Approximate values: calculated results with some random noise added.

The entry for the Ge-on-Si(111) heterointerface records the approximate r²SCAN Ev(Ge) - Ev(Si) as 0.9 eV.
The approximate r²SCAN Ev(GaAs) - Ev(Ge) for the GaAs/Ge(110) heterointerface is about -0.5 eV.
Estimated Ev(Ge) - Ev(Si) for the Ge-on-Si(001) heterointerface (approximate HSE): 0.9 eV.
For reference, the approximate HSE Ev(Al0.5Ga0.5As) - Ev(GaAs) for the interface of Al0.5Ga0.5As on GaAs(001) is -0.3 eV.
